| Crystal | Space group | System | Theory | Remark | Result |
|---|---|---|---|---|---|
| Mn2PdAu3 | #65 | - | ML-DFT-r2SCAN | - | modulus of elasticity in shear 46.4 GPa |
| C9H11NOS | #2 | - | ML-r2SCAN+rVV10 | - | estimated band gap Eg 3.24 eV |
| NiGe | #191 | interchange of one Ni atom and one Ge atom, charge: 0 | ML-DFT-r2SCAN | - | E_f (close antisite pair) 2.37 eV |
| glassy Sn0.59Lu0.41O1.795 | - | - | ML-r2SCAN+rVV10 | a learned potential made the glass | mass density (ρ) 7.69 g cm⁻³ |
| Ca2AuO | Cmcm | neutral O vacancy, O-rich | ML-DFT-r2SCAN | - | ΔEf 6.17 eV |
| glassy Si0.62In0.38OxNy (N/(N+O) = 0.41) | - | - | ML-r2SCAN+rVV10 | a learned potential made the glass | E-modulus 124 GPa |
| glassy Ge0.52Si0.27Nb0.21O2.105 | - | - | ML-r2SCAN+rVV10 | a learned potential made the glass | E-modulus 50.1 GPa |
| Nb3Bi2Te5 | #217 | substitutional F impurity at the Te site | ML-DFT-HSE06 | further charges may be stable | (+1/0) CTL above the VBM 0.71 eV |
| MgHgSe3 | #115 | - | ML-DD-r2SCANH with spin-orbit coupling | - | estimated band gap Eg 1.53 eV |
| ScVWO7 | P213 | (210) surface | ML-r2SCAN+rVV10 | - | γ_surf 0.87 J/m^2 |
| Sc3Al4Si3O16 | #113 | - | ML-r2SCAN, without spin-orbit coupling, over all directions | - | electron effective mass m* 6.0 mₑ |
| Zn2SnSe4 | #82 | substitutional Cu impurity at the Zn site | ML-DD-RSH-CAM | further charges may be stable | acceptor ionization energy (0/-1) 1.09 eV |